This document contains no calculations or measurements, only machine-learned estimates of what each named method would give. Some random noise has been added.

With the surrogate r2SCAN+rVV10 functional, the separation energy per unit area (after relaxation, impurity kept on the side that minimizes the energy) for CuZn(110) in contact with GaN(101̄0) across an interface containing a sheet density of 4.1e14 O atoms per cm² (remark: this method failed its lab check) works out to about 1.4 J m-2.
Property: relaxed film-substrate work of separation; system: the Hf(0001)/Ta₂C(011̄1) stack with Ti at an areal density of 7.7 nm^-2 between the layers (remark: this method has passed no lab check, and failed one on pairs that react); surrogate r2SCAN+rVV10 value: 4.0 J m-2.
In the case of Te on O's site next to interstitial O in α-quartz SiO2 (P3221), the pairing energy for neutral pair from neutral constituents (positive means attraction) from surrogate HSE is about 1.89 eV.
With exchange and correlation described by surrogate r²SCAN, the interface segregation energy (referenced to the dopant inside the semiconductor, negative if the best interface site attracts it) for the PdAs₂ (relaxed from COD 9012346)/Si(001) interface with a substitutional S atom (remark: an idealized interface) is about -2.3 eV.
Going by surrogate HSE, the interstitial trapping energy (energy before capture minus energy after, neutral charge states throughout) for interstitial N attached to the vacancy-centred SeV cluster in diamond cubic Si (Fd-3m) should be 4.7 eV.
The surrogate HSE functional places the association energy (neutral pair from neutral constituents, energy released on pairing) for O on As's site next to Y on Ga's site in zinc-blende GaAs (F-43m) at about 1.8 eV.
The surrogate r²SCAN result for the solute segregation energy (energy with the dopant at its preferred interface site less that with it in the semiconductor) of the Hf interstitial at the interface between Mo and Si(111) (remark: an idealized interface) is -2.80 eV.
With the surrogate r²SCAN functional, the interfacial work of separation (both surfaces relaxed, impurity retained by the one that binds it more strongly) for the Ag(001)-on-C49-structured TiSi₂(111) interface carrying B at an areal density of 6.8 nm^-2 (remark: not checked against measurements) works out to 1.3 J m-2.
The surrogate HSE number for the overall binding energy of a vacancy with two Zn and two Al on neighbouring lattice sites in diamond cubic Si (Fd-3m) (remark: all defects neutral) is 5.52 eV.
Modelling the ($\mathrm{Li_{Ca}}$–$\mathrm{Bi_{F}}$) defect complex in fluorite calcium fluoride with surrogate HSE, one finds that the binding energy (positive if they attract) (between neutral defects) is about 4.8 eV.
In this work, the impurity-modified work of separation for Al(111) bonded to B-terminated AlB₂(0001) with C at a coverage of 0.62 ML in between (remark: this method has passed no lab check, and failed one on pairs that react) at the surrogate r2SCAN+rVV10 level is 1.48 J m-2.
Question: For vanadium at an interstitial site at the TiGe₂/Ge(111) interface (remark: an idealized interface), what is the interface segregation energy (lowest-energy interface site minus semiconductor bulk site) in surrogate r²SCAN? Answer: about -2.9 eV.
The incremental binding energy (separate cluster and interstitial minus the combined complex, all neutral) that surrogate HSE assigns to a vacancy decorated with four Ga on adjacent substitutional sites in diamond cubic Si (Fd-3m) after capturing the Fe_i defect is 1.70 eV.
The surrogate r2SCAN+rVV10 functional places the work of separation for the Ag(001)-on-Sr-terminated SrHfO₃(010) interface carrying 2/3 ML of B (remark: this method failed a lab check: a work of adhesion's change between two substrates) at 2.3 J m-2.
Surrogate r2SCAN+rVV10 relaxed interfacial work of separation for Ta-terminated tungsten carbide-structured TaN(0001) covered first with 0.17 ML of O and then with Cr(110) (remark: this method has passed no lab check, and failed one on pairs that react): about 4.0 J m-2.
